## BNH glass (atomic ratio B:N:H = 72:14:14, mass density 2.640 g cm⁻³)
ML-r2SCAN results
remark: a learned potential made the glass
static dielectric constant: 13.3

## amorphous H23N46Si26B5 at 2.419 g/cm³
ML-r2SCAN results
remark: a learned potential made the glass
static dielectric constant: 6.25

## Co–B–N–H glass (7 at.% Co, 57 at.% B, 20 at.% N and 16 at.% H, mass density 2.345 g cm⁻³)
ML-r2SCAN results
remark: a learned potential made the glass
static dielectric constant: 10.9

## amorphous Al78Y15Lu7 oxide
ML-r2SCAN results
remark: a learned potential made the glass
static dielectric constant: 10.4

## amorphous In57Si25Hf12Sb6 oxide
ML-r2SCAN results
remark: a learned potential made the glass
static dielectric constant: 12.9

## TaMgSiOx glass (Ta:Mg:Si = 88:7:5)
ML-r2SCAN results
remark: a learned potential made the glass
static dielectric constant: 17.4

## amorphous Ga58Mg23La19 oxide
ML-r2SCAN results
remark: a learned potential made the glass
static dielectric constant: 13.9

## Si0.51Ta0.42Lu0.07Ox glass
ML-r2SCAN results
remark: a learned potential made the glass
static dielectric constant: 8.5

## amorphous Ge51Ga17Se32
ML-r2SCAN results
remark: a learned potential made the glass
static dielectric constant: 19.0

## Ge–Si–As–S glass (32 at.% Ge, 23 at.% Si, 25 at.% As and 20 at.% S)
ML-r2SCAN results
remark: a learned potential made the glass
static dielectric constant: 15.6

## Ge–Sb–S glass (19 at.% Ge, 38 at.% Sb and 43 at.% S)
ML-r2SCAN results
remark: a learned potential made the glass
static dielectric constant: 21.2

## Zn0.46In0.28Hf0.26Ox glass
ML-r2SCAN results
remark: a learned potential made the glass
static dielectric constant: 16.3